## Ca2Ir2FeAl3 intermetallic (No. 8)
ML-r2SCAN results
daylight transmittance of a 10 nm film: 32 %

## Hg36Ag5Cd3Al13Sb3 (No. 160)
ML-r2SCAN results
R(633 nm): 71 %

## bismuth cadmium tin oxide (Bi2CdSnO6) (No. 14)
ML-r2SCAN results
energy separation ΔE to the next valence band: 0.00 eV

## magnesium scandium tungsten telluride (MgSc2WTe6) (No. 2)
ML-r2SCAN results
theoretical density: 6.1 g/cm3

## barium titanium silicide (BaTi4Si2) (No. 65)
ML-r2SCAN results
R(650 nm): 50 %

## La2CoCu2 intermetallic (No. 12)
ML-r2SCAN results
ε″ (interband, 1.25 eV): 34

## Sr4Mg4Ga7CuNi7 (P-3m1)
ML-r2SCAN results
bulk modulus (K): 63 GPa

## Sr3Al13Ga12Rh4 (R-3)
ML-r2SCAN results
ε″ (interband, 1.5 eV): 36

## Fe2CdTa2Li6Te2S10 (No. 25)
ML-r2SCAN results
maximum piezoelectric strain constant in shear: 8 pC/N

## yttrium cobalt silicide (Y2CoSi) (No. 11)
ML-r2SCAN results
ρλ along the worst axis: 57 ×10⁻¹⁶ Ω m²

## copper cadmium scandium selenide (CuCdSc4Se8) (No. 216)
ML-r2SCAN results
electronic density of states at the Fermi level N(E_F): 0.42 per eV per atom

## Ti3Rh5 intermetallic (No. 123)
ML-r2SCAN results
volume-normalised absorption cross-section of a small spherical particle in water over 700–1350 nm: 3.8 μm²/μm³

## HfDyO2N (No. 62)
ML-r2SCAN results
minimal lattice thermal conductivity (k_min): 1.3 W m-1 K-1

## Pa2TeMo2W4O24 (Pban)
ML-r2SCAN results
density of states effective mass of holes: 4 m₀

## Cr3FeCo8 intermetallic (No. 160)
ML-r2SCAN results
cohesive energy: 4.3 eV atom⁻¹

## CsGeP8Os2Cl3 (No. 166)
ML-r2SCAN+rVV10 results
hole effective mass in the ab plane: 1.2 m₀